Calculated results with some random noise added

With approximate HSE06, we obtain for the H_i defect adjacent to substitutional N on the C site in 3C-SiC in F-43m a ε(+2/0) referenced to the valence band edge of 0.85 eV.

With approximate HSE06, we obtain for a complex of a La_Hf substitution and a H interstitial in baddeleyite-type HfO2 (remark: the host may rearrange around La_Hf–H_i(+2); the host may rearrange around La_Hf(+2)) a binding energy with the Fermi level at the host's own trapped hole's level of 0.14 eV.